{"compound": "MnNi₄IrPd₂O₁₆", "space_group": "No. 1", "method": "ML-r2SCAN meta-GGA", "Fermi-level spin polarization magnitude [%]": 91.8}
{"compound": "Hf₄Pd₃Ga", "space_group": "No. 71", "method": "ML-r2SCAN meta-GGA", "ħω_p (intraband, unscreened) [eV]": 3.35}